Approximate values: calculated results with some random noise added.

Modelling the magnesium–vacancy pair moving on the scandium sublattice in bixbyite scandium oxide (Ia-3, 4- charge state) (remark: The guest and the vacancy have formal charges of one sign, so they may repel, and be kept together only by the definition) with approximate DFT (r2SCAN), one finds that the migration barrier (in all three dimensions) is about 2.47 eV.
For reference, the approximate hybrid DFT (HSE06) migration barrier (in all three dimensions) for interstitial sodium (Na_i) diffusion in bixbyite yttrium oxide (Ia-3, 1+ charge state) is 1.06 eV.
According to approximate DFT (r2SCAN), the migration barrier (in all three dimensions) for interstitial tantalum (Ta_i) diffusion in zinc-blende ZnTe (F-43m, 2+ charge state, unpaired electrons: 3) (remark: The search reached its limit of time before it had tried every likely hop, so a lower path is likelier than usual; If the spin changes on the way, to 1 unpaired electrons, the barrier in r2SCAN could be as low as 1.74 eV) equals about 1.7 eV.
Approximate hybrid DFT (HSE06) predicts the migration barrier (in all three dimensions) for the calcium–vacancy pair moving on the gallium sublattice in zinc-blende gallium antimonide (F-43m, 4- charge state) (remark: The guest and the vacancy have formal charges of one sign, so they may repel, and be kept together only by the definition) to be about 2.04 eV.
In the case of interstitial calcium (Ca_i) diffusion in zinc-blende cadmium telluride (F-43m, 2+ charge state), the migration barrier (in all three dimensions) from approximate hybrid DFT (HSE06) is 1.29 eV.
System: interstitial antimony (Sb_i) diffusion in bixbyite indium oxide (Ia-3, 5+ charge state) (remark: In r2SCAN a form with the displaced host atom further from the guest, or the host further rearranged, lies up to 1.4 eV below the lowest compact form); functional: approximate DFT (r2SCAN); migration barrier (in all three dimensions): about 2.1 eV.
The approximate DFT (r2SCAN) data give the migration barrier (along [0 1 0]) for interstitial zirconium (Zr_i) diffusion in orthorhombic yttrium fluoride (Pnma, 2+ charge state, unpaired electrons: 2) (remark: If the spin changes on the way, to 0 unpaired electrons, the barrier in r2SCAN could be as low as 1.15 eV, or lower if opposite spins part; If the spin changes on the way, to 0 unpaired electrons, the barrier in HSE06 could be as low as 1.09 eV, or lower if opposite spins part) as 1.56 eV.
The value we adopt for the approximate DFT (r2SCAN) migration barrier (in all three dimensions) of In migration by the vacancy mechanism in Ta (Im-3m, bcc, on Ta's site, paired with a vacancy of Ta) is about 0.89 eV.
System: interstitial silicon (Si_i) diffusion in corundum alumina (R-3c, neutral charge state); functional: approximate DFT (r2SCAN); migration barrier (within the (0 0 1) plane): about 2.4 eV.
[approximate DFT (r2SCAN)] The migration barrier (in all three dimensions) for the magnesium–vacancy pair moving on the yttrium sublattice in bixbyite yttrium oxide (Ia-3, 4- charge state) (remark: The guest and the vacancy have formal charges of one sign, so they may repel, and be kept together only by the definition) is about 2.24 eV.
Question: For interstitial fluorine (F_i) diffusion in rutile tin dioxide (P42/mnm, 1+ charge state), what is the migration barrier (along [1 1 0]) in approximate hybrid DFT (HSE06)? Answer: about 2.3 eV.
In this work, the migration barrier (in all three dimensions) for As migration by the vacancy mechanism in InP (F-43m, zinc-blende, on P's site, paired with a vacancy of P, charge +1) at the approximate hybrid DFT (HSE06) level is 2.96 eV.
